{"formula": "In0.25Ga0.75Sb/GaP0.3125Sb0.6875 heterostructure grown on InP(001)", "xc": "ML-HSE06+SOC", "remark": "this method failed a lab check", "CBM of GaP0.3125Sb0.6875 relative to In0.25Ga0.75Sb [eV]": 0.01}
{"formula": "Hg0.5Mg0.5S0.5Te0.5/InAs0.5625Sb0.4375 heterostructure grown on In0.25Ga0.75Sb(001)", "xc": "ML-HSE06+SOC", "remark": "this method failed a lab check", "CBM of InAs0.5625Sb0.4375 relative to Hg0.5Mg0.5S0.5Te0.5 [eV]": -0.36}
{"formula": "Si0.78125Ge0.21875/Ge on Si(001)", "xc": "ML-HSE06+SOC", "remark": "this method failed a lab check", "CBM of Ge relative to Si0.78125Ge0.21875 [eV]": 0.33}
{"formula": "In0.3125Ga0.6875Sb/Al0.625Ga0.375Sb heterostructure grown on GaSb(110)", "xc": "ML-HSE06+SOC", "remark": "this method failed a lab check", "CBM of Al0.625Ga0.375Sb relative to In0.3125Ga0.6875Sb [eV]": 0.49}
{"formula": "Zn0.1875Cd0.8125Te/Cd0.5Zn0.5Te heterostructure grown on CdTe(001)", "xc": "ML-HSE06+SOC", "remark": "this method failed a lab check", "CBM of Cd0.5Zn0.5Te relative to Zn0.1875Cd0.8125Te [eV]": 0.12}
{"formula": "Si0.15625Ge0.71875Sn0.125/Al0.5625Ga0.4375As0.6875P0.125Sb0.1875 heterostructure grown on GaAs(001)", "xc": "ML-HSE06+SOC", "remark": "this method failed a lab check", "CBM of Al0.5625Ga0.4375As0.6875P0.125Sb0.1875 relative to Si0.15625Ge0.71875Sn0.125 [eV]": 0.19}
{"formula": "Al0.5Ga0.5As/Si0.96875Ge0.03125 on Si0.3125Ge0.6875(001)", "xc": "ML-HSE06+SOC", "remark": "this method failed a lab check", "CBM of Si0.96875Ge0.03125 relative to Al0.5Ga0.5As [eV]": -0.82}
{"formula": "Ge0.875Sn0.125/Si0.9375Ge0.0625 heterostructure grown on Ge(110)", "xc": "ML-HSE06+SOC", "remark": "this method failed a lab check", "CBM of Si0.9375Ge0.0625 relative to Ge0.875Sn0.125 [eV]": -0.25}
{"formula": "In0.5Al0.1875Ga0.3125P/In0.75Al0.25P heterostructure grown on In0.25Al0.75As(001)", "xc": "ML-HSE06+SOC", "remark": "this method failed a lab check", "CBM of In0.75Al0.25P relative to In0.5Al0.1875Ga0.3125P [eV]": -0.04}
{"formula": "Ge/Al0.875Ga0.125As0.875P0.125 heterostructure grown on GaP0.9375Sb0.0625(001)", "xc": "ML-HSE06+SOC", "remark": "this method failed a lab check", "CBM of Al0.875Ga0.125As0.875P0.125 relative to Ge [eV]": -0.26}
{"formula": "AlAs0.875Sb0.125/ZnS0.3125Se0.5Te0.1875 heterostructure grown on GaSb(001)", "xc": "ML-HSE06+SOC", "remark": "this method failed a lab check", "CBM of ZnS0.3125Se0.5Te0.1875 relative to AlAs0.875Sb0.125 [eV]": -0.20}
{"formula": "In0.5625Ga0.4375As/Al0.25Ga0.75As0.125Sb0.875 heterostructure grown on InP(110)", "xc": "ML-HSE06+SOC", "remark": "this method failed a lab check", "CBM of Al0.25Ga0.75As0.125Sb0.875 relative to In0.5625Ga0.4375As [eV]": 0.79}
{"formula": "Al0.9375Ga0.0625As0.5625P0.4375/In0.4375Al0.5625As0.375P0.625 on In0.5Ga0.5As(001)", "xc": "ML-HSE06+SOC", "remark": "this method failed a lab check", "CBM of In0.4375Al0.5625As0.375P0.625 relative to Al0.9375Ga0.0625As0.5625P0.4375 [eV]": 0.25}
{"formula": "In0.75Ga0.25As0.4375P0.5625/In0.5Ga0.5P0.75Sb0.25 heterostructure grown on InP(001)", "xc": "ML-HSE06+SOC", "remark": "this method failed a lab check", "CBM of In0.5Ga0.5P0.75Sb0.25 relative to In0.75Ga0.25As0.4375P0.5625 [eV]": 0.30}
{"formula": "AlAs0.4375P0.5625/In0.125Ga0.875As0.8125P0.1875 heterostructure grown on GaAs(001)", "xc": "ML-HSE06+SOC", "remark": "this method failed a lab check", "CBM of In0.125Ga0.875As0.8125P0.1875 relative to AlAs0.4375P0.5625 [eV]": 0.12}
{"formula": "Al0.375Ga0.625Sb/In0.0625Al0.9375As on GaAs(001)", "xc": "ML-HSE06+SOC", "remark": "this method failed a lab check", "CBM of In0.0625Al0.9375As relative to Al0.375Ga0.625Sb [eV]": 0.04}